Estimated by a model fitted to DFT

compound  space group  system  method  result
monoclinic HfO2  -  Be at a site normally held by Hf directly beside the Al-on-Hf substitution  ML-estimated HSE06  binding energy for all-neutral constituents 1.5 eV
c-Si  -  As_Si-K_i pair  ML-estimated HSE06  binding energy (Fermi level at the conduction band's bottom) 0.07 eV
2H-WS2  P63/mmc  substitutional Y on the W site adjacent to substitutional Be on the W site  estimated HSE06  neutral complex dissociation energy 1.65 eV
wurtzite AlN  -  C in place of one Al atom next to a Zn atom occupying an Al site  estimated HSE06  pair binding energy (C_Al(+1) + Zn_Al(0) → C_Al–Zn_Al(+1)) 0.88 eV
β-Si3N4  -  complex of substitutional Mg on the Si sublattice and Zr on the Si site  ML-HSE06  binding energy (positive if they attract) (Fermi level at the valence band's top) 0.71 eV
zinc-blende GaAs  -  complex of a single Zn atom replacing Ga and Ag occupying one Ga site at nearest-neighbour separation  ML-estimated HSE06  E_B (neutral) 0.17 eV
Hf0.5Zr0.5O2 in hafnia's polar orthorhombic form, with Hf and Zr in alternate (001) planes  -  Se_O-O_i pair  surrogate HSE06  energy lowering upon pairing, Se_O(0) + O_i(-2) → Se_O–O_i(-2) 0.55 eV
monoclinic ZrO2  -  In substituting for Zr immediately neighbouring P substituting for O  estimated HSE06  complex binding energy for total charge -2 0.22 eV
α-SnO  P4/nmm  substitutional Cl on the O sublattice paired with the Sn vacancy  ML-estimated HSE06  neutral-state association energy 1.94 eV
wurtzite GaN  P63mc  Cu on Ga's site next to Li on Ga's site  estimated HSE06  charge-conserving binding energy for Cu_Ga(-1) + Li_Ga(-1) → Cu_Ga–Li_Ga(-2) 0.08 eV
β-Ga2O3  -  complex of iron on the gallium site and iron replacing a gallium atom  estimated HSE06  binding energy (positive if they attract) (Fe_Ga(0) + Fe_Ga(+1) → Fe_Ga–Fe_Ga(+1)) 0.13 eV
Si2N2O  Cmc21  scandium replacing a silicon atom next to a Zr_Si substitution  estimated HSE06  binding energy (positive if they attract) (Fermi level at mid-gap) 0.08 eV
crystalline InGaZnO4, with Ga and Zn ordered in rows  -  Sn at a Zn site beside Na on the Zn site  ML-predicted HSE06  binding energy for Na_Zn(-1) + Sn_Zn(+2) → Na_Zn–Sn_Zn(+1) 0.78 eV
rutile SnO2  P42/mnm  Nb replacing a Sn atom paired with W replacing a Sn atom  ML-predicted HSE06  equilibrium binding energy at mid-gap -0.49 eV
cubic GaP  -  complex of a Mn_Ga substitution and nitrogen on the phosphorus site  surrogate HSE06  binding energy in the neutral charge state 0.37 eV
bulk 2H-MoS2  -  Ag_Mo substitution next to Lu replacing a Mo atom  ML-HSE06  binding energy (attraction positive) for Ag_Mo(-2) + Lu_Mo(-1) → Ag_Mo–Lu_Mo(-3) -0.44 eV
C  Fd-3m  P substituting for C and Li on the C sublattice on neighbouring sites  ML-predicted HSE06  pair binding energy for a Fermi level at mid-gap 2.92 eV
4H-SiC  -  one Ga atom in place of a host Si atom and the Pd-on-C substitution on neighbouring sites  surrogate HSE06  binding energy of the pair in charge state +3 1.95 eV
wurtzite ZnO  -  substitutional Cd on the Zn sublattice beside an Ag_Zn substitution  estimated HSE06  pair binding energy (Ag_Zn(0) + Cd_Zn(+1) → Ag_Zn–Cd_Zn(+1)) 0.18 eV
tetragonal SrTiO3  I4/mcm  nearest-neighbor pair of P on the Sr site and substitutional F on the O sublattice  estimated HSE06  equilibrium binding energy at mid-gap 0.08 eV
alpha-quartz SiO2  -  complex of a F_O substitution and an extra, interstitial N atom  ML-HSE06  complex binding energy with E_F at mid-gap 3.67 eV
cubic BAs  -  complex of a N interstitial and a Ni_i interstitial  estimated HSE06  pair binding energy at total charge 0 0.59 eV
α-Al2O3  -  Ca_Al-W_Al pair  estimated HSE06  binding energy (positive if they attract) (Ca_Al(-1) + W_Al(+2) → Ca_Al–W_Al(+1)) 1.03 eV
SiGe, ordered as zinc blende (the real alloy is random)  -  nearest-neighbour configuration of the Se_Si substitutional defect and the Pd_Si substitutional defect  ML-estimated HSE06  Fermi-level-dependent binding energy at the conduction band's bottom 0.44 eV
MgO  Fm-3m  P on Mg's site next to interstitial Li  ML-predicted HSE06  binding energy associated with P_Mg(-1) + Li_i(+1) → P_Mg–Li_i(0) 1.2 eV
α-quartz GeO2  -  Si_Ge-Cl_i complex  ML-predicted HSE06  charge-conserving binding energy for Si_Ge(0) + Cl_i(0) → Si_Ge–Cl_i(0) 0.21 eV
BN  F-43m  Cu in place of one B atom paired with a V_B vacancy  surrogate HSE06  binding energy of the complex formed via Cu_B(-1) + v_B(-1) → Cu_B–v_B(-2) 0.95 eV
Cu2O  Pn-3m  1NN complex of one Ti atom in place of a host Cu atom with Ti at a site normally held by Cu  ML-HSE06  binding energy (positive if they attract) (Ti_Cu(0) + Ti_Cu(0) → Ti_Cu–Ti_Cu(0)) 0.71 eV
A-type La2O3  -  Mo substituting for La with substitutional N on the O site as its nearest neighbour  ML-estimated HSE06  binding energy of the complex formed via Mo_La(-3) + N_O(-1) → Mo_La–N_O(-4) 0.04 eV
HfSiO4  I41/amd  Se-on-O substitution directly beside substitutional F on the O site  ML-predicted HSE06  charge-conserving binding energy for F_O(-1) + Se_O(-2) → F_O–Se_O(-3) 0.39 eV
zinc-blende InP  F-43m  Mn on In's site next to Nb on In's site  surrogate HSE06  energy gain upon Mn_In(-1) + Nb_In(+1) → Mn_In–Nb_In(0) 0.48 eV
diamond-cubic Ge  Fd-3m  nearest-neighbour pair of an extra Li atom between lattice sites and one Sb atom in place of a host Ge atom  ML-estimated HSE06  binding energy (positive if they attract) (between neutral defects) -0.08 eV